Neural-network predictions for real and hypothetical materials (not first-principles results):

Within ML-r2SCAN meta-GGA, Mg$_7$VO$_8$ (R-3m, No. 166) (at 300 kelvin) is found to have a median speed (heat carriers) of 5.23 km/s. CsScO2 (R-3m) (at 300 K) was studied in ML-r2SCAN meta-GGA, where its median speed (heat carriers) equals 3.03 km/s. AgTiNbO$_5$ (P2$_1$/c, No. 14) (at 300 kelvin) was studied in ML-r2SCAN meta-GGA, where its median speed (heat carriers) equals 2.08 km/s. CuP$_2$O$_6$ (C2/c, No. 15) (at 300 kelvin) was studied in ML-r2SCAN meta-GGA, where its median speed (heat carriers) equals 2.35 km/s.